Q: What does ML-r2SCAN+rVV10 give for amorphous N0.52Si0.48 (2.513 g/cc) (remark: a learned potential made the glass; the potential biases the coordination)?
A: The average CN is 3.4.

Task: estimate the ML-r2SCAN+rVV10 result for amorphous Bi43S45Si12 (remark: a learned potential made the glass).
Answer: average CN 3.4

Task: estimate the ML-r2SCAN+rVV10 result for amorphous As22S20Se7Te51 (remark: a learned potential made the glass).
Answer: average CN 2.3

Task: estimate the ML-r2SCAN+rVV10 result for amorphous C69H3N14Te14 (2.781 g/cc) (remark: a learned potential made the glass; the potential biases the coordination).
Answer: average CN 3.2

Task: estimate the ML-DFT-r2SCAN result for amorphous Sn49Ta51 (remark: a learned potential made the glass).
Answer: average CN 9.8

Task: estimate the ML-r2SCAN+rVV10 result for amorphous S62Si28Sn10 (remark: a learned potential made the glass).
Answer: average CN 2.7

Task: estimate the ML-r2SCAN+rVV10 result for amorphous B22N39P39 (2.857 g/cc) (remark: a learned potential made the glass; the potential biases the coordination).
Answer: average CN 3.5

Q: What does ML-DFT-r2SCAN give for amorphous Co32Cr18Fe43Nb7 (remark: a learned potential made the glass)?
A: The average CN is 12.7.

Q: What does ML-DFT-r2SCAN give for amorphous B9Fe40Ni40Ta11 (remark: a learned potential made the glass)?
A: The average CN is 12.3.

Q: What does ML-r2SCAN+rVV10 give for amorphous S26Sb35Se24Zr15 (remark: a learned potential made the glass)?
A: The average CN is 3.4.

Task: estimate the ML-r2SCAN+rVV10 result for amorphous H38N21O18Si23 (1.978 g/cc) (remark: a learned potential made the glass; the potential biases the coordination).
Answer: average CN 3.6

Q: What does ML-r2SCAN+rVV10 give for amorphous Sb13Si5Te74S8 (remark: a learned potential made the glass)?
A: The average CN is 2.4.